Calculated results with some random noise added

approximate HSE06 hybrid DFT gives a N-site vacancy neighboring Si replacing B in h-boron nitride (space group P63/mmc, no. 194) (remark: Si_B–v_N(0) has rearranged away from the named sites) a binding energy Eb (isolated defects minus complex) for neutral pair from neutral constituents of 3.68 eV.
approximate HSE06 hybrid DFT gives interstitial F neighboring Mg replacing Ga in wurtzite gallium mononitride (space group P63mc, no. 186) (remark: Mg_Ga–F_i can rearrange into a lower defect) a trap level Et − Ev (0/−1) of 1.52 eV.
approximate HSE06 hybrid DFT gives Zn replacing Al neighboring Li replacing Al in wurtzite aluminium nitride a binding energy Eb (isolated defects minus complex) for (Li_Al–Zn_Al) (q = -3) from Li_Al (q = -2) + Zn_Al (q = -1) of -1.44 eV.
approximate HSE06 hybrid DFT predicts that interstitial H neighboring the vacancy in diamond (carbon) has a binding energy Eb (isolated defects minus complex) for (V_C–H_i) (q = -1) from V_C (q = -1) + H_i (q = 0) of 6.28 eV.
approximate HSE06 hybrid DFT gives Ge on La's site next to interstitial H in hexagonal La2O3 (space group P-3m1) (remark: the host may rearrange around Ge_La–H_i(-2); some electrons of Ge_La–H_i(-3) may be the host's own; the host may rearrange around Ge_La–H_i(-3)) a trap level Et − Ev (−2/−3) of 5.53 eV.
approximate HSE06 hybrid DFT gives a P-site vacancy neighboring Si replacing In in zinc-blende indium monophosphide a binding energy Eb (isolated defects minus complex) for (Si_In–V_P) (q = +1) from Si_In (q = +1) + V_P (q = 0) of 0.21 eV.
approximate HSE06 hybrid DFT predicts that B on C's site next to N on C's site in 4H-SiC (space group P63mc) has a binding energy Eb (isolated defects minus complex) for neutral pair from neutral constituents of 3.42 eV.
approximate HSE06 hybrid DFT predicts that diffusion of Se-site Cl via Se vacancies in bulk 2H-tungsten(IV) selenide (+1 charge state) has an energy barrier for migration within the (0 0 1) plane of 3.08 eV.
approximate HSE06 hybrid DFT predicts that interstitial F neighboring Ba replacing Hf in monoclinic hafnium(IV) oxide (remark: Ba_Hf–F_i can rearrange into a lower defect; F_i can rearrange into a lower defect) has a binding energy Eb (isolated defects minus complex) for Fermi level in the middle of the gap of 0.47 eV.
approximate r2SCAN meta-GGA predicts that migration of the Na interstitial in monoclinic zirconium(IV) oxide (+1 charge state) has an energy barrier for migration within the (-1 0 2) plane of 2.79 eV.
approximate HSE06 hybrid DFT predicts that a F self-interstitial neighboring O replacing F in fluorite calcium difluoride has a binding energy Eb (isolated defects minus complex) for (O_F–F_i) (q = -1) from O_F (q = 0) + F_i (q = -1) of 1.02 eV.
approximate HSE06 hybrid DFT gives Al on Si's site next to Te on Si's site in diamond cubic Si (space group Fd-3m) a binding energy Eb (isolated defects minus complex) for Fermi level at the conduction band minimum of 0.44 eV.
approximate HSE06 hybrid DFT predicts that migration of the vanadium interstitial in rhombohedral lithium metatantalate (+2 charge state, unpaired electrons: 3) has a barrier to long-range migration in three dimensions of 2.18 eV.
approximate HSE06 hybrid DFT predicts that C on Ge's site next to P on Ge's site in diamond-cubic Ge (space group Fd-3m) has a binding energy Eb (isolated defects minus complex) for Fermi level at the valence band maximum of -0.5 eV.
approximate HSE06 hybrid DFT predicts that W replacing Hf neighboring Mg replacing Hf in ordered Hf0.5Zr0.5O2 (space group Pc, no. 7) (ordered mixed crystal) has a trap level Et − Ev (−2/−3) of 4.52 eV.
approximate HSE06 hybrid DFT predicts that interstitial F next to interstitial F in zinc-blende SiGe (space group F-43m) (an ordered alloy) (remark: F_i–F_i(0) can rearrange into a lower defect; F_i(+1) can rearrange into a lower defect; F_i can rearrange into a lower defect) has a binding energy Eb (isolated defects minus complex) for Fermi level at the valence band maximum of 0.2 eV.